Estimates from a network trained on simulations for real and hypothetical materials:

compound & space group & system & method & remark & (+/0) donor level below the conduction band [eV] \\
\hline
RbCdCl3 & Pnma & Al on Cd's site & ML-HSE06 & further charges may be stable & 1.0 \\